Machine-learning estimates, not calculations

crystal; theory; work of separation [J/m²]
cadmium sulfide (0001)A (P63mc)/aluminum arsenide (111)A (F-43m); ML-predicted r²SCAN+rVV10; 1.4
Im-3m Na(111) on P6/mmm BaAg5(0001); ML-predicted r²SCAN+rVV10; 1.3